A fitted model's guesses for real and hypothetical materials:

When HgDyNaTe₃ in Cmcm is calculated with ML-r2SCAN+rVV10 and r2SCAN, the hole polaron binding is 21.9 meV.

We ran ML-DFT-r2SCAN on La₂As₃O₈S₂ in Pnnm and found that its hydrostatic bulk modulus is 46 GPa.

When Sn₃Mn₂Ti₄C₃ in C2/c is calculated with ML-DFT-r2SCAN, the lowest plasma frequency is 1.62 eV.

When Y₆DySb₄AsP₂ in Cmmm is calculated with ML-r2SCAN+rVV10, the cohesive energy with spin-orbit coupling is 5.23 eV/atom.

We ran ML-r2SCAN and HSE06 on WY₂O₆ in P2₁2₁2₁ and found that its largest clamped film e31f is 0.67 C/m².

We ran ML-r2SCAN+U on CrCo₃P₄O₁₆ in Pm and found that its longitudinal sound speed is 6.20 km/s.

When Mg₂BaAs₂ in P4/mmm is calculated with ML-r2SCAN+rVV10 shifted to the HSE06 gap, the birefringence at long wavelengths is 0.065.

When OsCs₂O₂Br₄ in I4/mmm is calculated with ML-r2SCAN+rVV10, the volume is 30.5 Å³ per atom.